Task: estimate the ML-r2SCAN+rVV10 result for SrAgP in F-43m.
Answer: electron density-of-states effective mass 0.125 m_0